Approximate values: calculated results with some random noise added.

What does approximate HSE06 give for the donor ionization energy (1+/0) of the N_O-P_Si complex in hafnon (HfSiO₄)? 5.5 eV.
The segregation energy normalised per defect for a Σ = 5 (100) twist boundary in tungsten with nitrogen occupying interstice 2, according to approximate r²SCAN, is about -3.39 eV.
For Sn on Ga's site next to a vacancy of Ga in InGaZnO4 (P2/m, an ordered alloy) (remark: the host may rearrange around Sn_Ga–v_Ga(+1)), the charge-state transition level (1+/2−) referenced to the VBM at the approximate PBE0 level of theory is 1.93 eV.
The table lists the approximate HSE06 charge-state transition level (2+/1−) under the CBM for the V_In-V_O complex in bixbyite In₂O₃ (remark: the host may rearrange around v_In–v_O(+2)) as 1.1 eV.
